Rough figures, taken from calculations and perturbed at random.

Note that the approximate HSE06 hybrid DFT association energy for Fermi level at the host's own trapped hole's level (positive if bound) for the Mg–Al complex (Mg_{Sc}–Al_{Sc}) in C-type scandium(III) oxide (remark: the host may rearrange around Al_Sc–Mg_Sc(+2); the host may rearrange around Mg_Sc(+1)) is 0.2 eV.
Checked the approximate HSE06 hybrid DFT association energy for n-type limit, EF = Ec (positive if bound) for the vacancy–Zn complex (V_{P}–Zn_{In}) in ZB indium monophosphide and got 0.50 eV.
[approximate HSE06 hybrid DFT] The association energy for P_{S}⁻ + Ta_{Mo}⁻ + 2 h⁺ -> (P_{S}-Ta_{Mo})⁰ (positive if bound) for the Ta–P complex (Ta_{Mo}–P_{S}) in molybdenite (molybdenum(IV) sulfide) (P6_3/mmc, No. 194) is about 0.00 eV.
The approximate PBE0 association energy for C_{O}⁺ + Mg_{Hf}²⁻ -> (C_{O}-Mg_{Hf})⁻ (positive if bound) for the Mg–C complex (Mg_{Hf}–C_{O}) in ordered Hf0.5Zr0.5O2 (Pc, No. 7, an ordered alloy) is 1.2 eV.
